Output of a DFT surrogate for possibly hypothetical materials

[ML-HSE06] Sr2HgZrS5 (Cmc21): estimated band-gap energy = 1.8 eV